Estimates, from a fitted model

# ML-estimated average volume per atom [Å³/atom]; ML-estimated characteristic Debye temperature [K]; ML-estimated highest zone-center phonon frequency [cm⁻¹]
H3C2B4 9.32 624 3200
SiTlB5O11F 11.12 471 1700
Sr2NiGe3 23.6 273 260
Cs6Ti5CdSb8 (space group P-1) 35.8 139 290
Ag2H20O12S3Te4Zn2 12.08 238 2600
InMo6Se8 21.6 183 320
calcium dioxide 12.15 556 900
Cs2.7Rb0.3AlSb2 43.3 118 320
RbI0.97Cl0.03 48.8 109 84
AgSe2 22.7 186 230
NiTi3Lu4O13 11.27 463 770
TePtSBr2 26.7 158 380
As4Cl2Fe7O16 13.14 397 900
Na3CuAsHClO5 (space group Pnma, orthorhombic) 13.69 342 1800
LiZnCoO3 8.96 540 590
NaInI4H4O2 24.0 139 2200
AgAlGeTe4 30.0 185 310
La21Ni8Bi7C12 23.2 223 610
W3Pd 15.51 318 230
Ba2NdCo2F11 14.51 328 530
Ge3SbI9Br8 39.3 110 280
CoHfMnSi 13.14 479 330
Sr2CS3 24.5 264 930
Cs2RbTiF6 20.0 226 500
Ag2CaGeAl2F14 12.74 345 750
Mn2InRh 15.79 300 210
Pb5S2Br6 29.8 131 210
Li2TlIn 19.49 188 300
Nd4Si3Se12 25.4 227 430
CoTe4H2Pb6O20 13.56 263 1300
DyNaZnWO6 11.80 396 820
C6O2NAsF4 13.44 203 2100